Surrogate-model predictions

ML-HSE06 gives Sc at a Zn site paired with a Sr_Ga substitution in InGaZnO4 (P2/m) (an ordered alloy) an energy gain upon Sc_Zn(+1) + Sr_Ga(0) → Sc_Zn–Sr_Ga(+1) of 0.14 eV.
estimated HSE06 gives substitutional Hf on the B site adjacent to Sn occupying one B site in zinc-blende BAs a E_B (neutral) of -0.34 eV.
ML-predicted HSE06 predicts that the La_Hf-F_i complex in monoclinic HfO2 (P21/c) (remark: shallow levels aren't counted) has a 0/-2 thermodynamic level (from VBM) of 1.69 eV.
ML-r2SCAN predicts that S in interstitial configuration carrying total charge 0 in Al2O3 (R-3c) (corundum) has an energy barrier for diffusion (excluding formation) of 1.5 eV.